Surrogate-model predictions

compound; method; remark; ideal work of separation [J/m^2]
Im-3m Na(100) on Fm-3m TiC(100); surrogate r2SCAN+rVV10; -; 0.86
trigonal Er₂O₂Se (0001)/orthorhombic La₃TaO₇ (110) stack; surrogate r2SCAN+rVV10; -; 1.18
Cr (110) on top of ZrO₂ (100) (polar orthorhombic hafnia type); surrogate r2SCAN+rVV10; this method failed a lab check: a work of adhesion's change between two substrates; 2.23
hexagonal Ti (101̄0)/chalcopyrite-type CuPN₂ (101) stack; surrogate r2SCAN+rVV10; this method failed a lab check: work of separation; 4.68
cubic HoTl (110)/monoclinic Lu₂WO₆ (100) stack; surrogate r2SCAN+rVV10; this method failed a lab check: work of separation; 1.96
triclinic Ca₂V₂O₇ (100)/hexagonal CdS (112̄0) stack; surrogate r2SCAN+rVV10; -; 0.79
oP₁₀-CrB₄ (100)/zinc-blende BeTe (110) stack; surrogate r2SCAN+rVV10; this method failed a lab check: work of separation; 1.89
trigonal Ti₆O (0001)/tetragonal ZrO₂ (001) stack; surrogate r2SCAN+rVV10; this method failed a lab check: work of separation; 3.32
cubic PbS (100)/hexagonal CdS (101̄0) stack; surrogate r2SCAN+rVV10; -; 0.48
orthorhombic Y₃Ge₅ (001)/β-Mo₂N (001) stack; surrogate r2SCAN+rVV10; -; 3.74
cubic Nb₃Pt (110)/monoclinic HfSe₃ (001) stack; surrogate r2SCAN+rVV10; this method failed a lab check: work of separation; 2.58
hexagonal WC (101̄0)/rhombohedral Sb₂Te₃ (0001) stack; surrogate r2SCAN+rVV10; this method failed a lab check: work of separation; 0.58
P-4m2 InGaP2(100) [zincblende (110)] on F-43m InSb(110); surrogate r2SCAN+rVV10; -; 0.65
δ-Ni₂Si (101)/cubic Si (110) stack; surrogate r2SCAN+rVV10; this method failed a lab check: work of separation; 3.22
B20 PdGa (100)/cubic HoTl (110) stack; surrogate r2SCAN+rVV10; -; 2.28
Cu(001) on MgAl2O4(001) (spinel structure); surrogate r2SCAN+rVV10; this method failed a lab check: a work of adhesion's change between two substrates; 0.78